Estimates from a network trained on simulations for known or invented materials (not first-principles results)

Formula	Space group	Case	Theory	Remark	Result
Fe(110) [Im$\bar{3}$m] deposited on KYS$_{2}$(10$\bar{1}$4) [R$\bar{3}$m], coincidence cell 2	-	-	ML-r2SCAN+rVV10	this method failed a lab check	work of separation per unit area 1.23 J/m²
glassy AlLaTaO$_{x}$ (Al:La:Ta = 66:27:7)	-	-	ML-r2SCAN meta-GGA	a learned potential made the glass	estimated band gap (tail states included) 4.16 eV
BaTiGaCo$_{5}$S$_{11}$	#47	-	ML-TASK	-	estimated bandgap 0.30 eV
Be2Ge2As3P	C2	Mg on Ge's site	an ML model of the study of a defect (r2SCAN, against HSE06's band edges)	further charges may be stable	defect formation enthalpy at mid-gap E$_{F}$ under the growth conditions most favourable to the defect 1.27 eV
Sr2MnInSe5	Cmc21	-	ML-HSE06 hybrid DFT	-	estimated bandgap 0.00 eV
Zn$_{2}$SiS$_{4}$	#5	-	ML-r2SCAN meta-GGA	-	shear modulus μ 29.7 GPa
orthorhombic perovskite neodymium scandate(001) surface	-	from the bulk band edges	ML-r2SCAN+U	4f levels left out	valence band maximum below the vacuum level 6.05 eV
Rb3Al2As3	P21/m	interstitial Al	ML-HSE06 hybrid DFT	further charges may be stable	(0/−) thermodynamic transition level above the valence band edge 1.57 eV
ML arsenene on a Ru(0001) electrode	-	-	ML-r2SCAN+rVV10	-	unrelaxed W$_{sep}$ 2.04 J/m²
Ca-Mg-Mn compound Ca$_{16}$Mg$_{7}$Mn	#229	-	ML-PBEsol+SOC	-	intrinsic resistivity at 300 K 42.6 μΩ·cm
bismuth copper titanium oxide Bi$_{2}$CuTiO$_{6}$	#14	-	ML-r2SCAN+U	without LO-TO splitting	top zone-centre optical mode 666 cm⁻¹
Pb(001) on LiYF4(112) (scheelite structure)	-	-	ML-r2SCAN+rVV10	this method failed a lab check	interface separation energy 0.24 J/m²
C13H17BrO3	P21	-	ML-r2SCAN+rVV10	-	estimated bandgap 3.95 eV
ML GaS on an As(0001) electrode	-	-	ML-r2SCAN+rVV10	-	unrelaxed W$_{sep}$ 0.22 J/m²
HfNi$_{2}$Si$_{2}$/N-terminated diamond(110)	-	-	ML-r2SCAN meta-GGA	-	specific interface energy γ$_{i}$ 4.97 J/m²
La$_{50}$Al$_{9}$B$_{6}$Sb$_{15}$	#189	-	ML-r2SCAN+rVV10	-	formation energy -0.72 eV atom⁻¹